Approximate values from a learned model for real and hypothetical materials:

Task: estimate the ML-DFT-HSE06 result for substitutional N on the O site (N$_\text{O}$) in La$_{2}$O$_{2}$(O$_{2}$) (space group #12) (remark: further charges may be stable).
Answer: transition level below conduction band (+1/0) 3.3 eV